Surrogate-model predictions

{"formula": "ceria (110) [Fm-3m] on strontium pyrotantalate (010) [Cmcm]", "xc": "surrogate r2SCAN+rVV10", "work of separation per unit area [J m-2]": 1.79}
{"formula": "tantalum nitride (10-10) [P-62m] on Ti3O (0001) [P-31c]", "xc": "surrogate r2SCAN+rVV10", "work of separation per unit area [J m-2]": 6.41}
{"formula": "beryllium (0001) [P63/mmc] on trivanadium silicide (100) [Pm-3n]", "xc": "surrogate r2SCAN+rVV10", "work of separation per unit area [J m-2]": 3.4}
{"formula": "potassium (110)–fluorite-type thorium dioxide (110) interface", "xc": "surrogate r2SCAN+rVV10", "remark": "this method failed a lab check: a work of adhesion's change between two substrates", "interface separation energy [J m-2]": 0.55}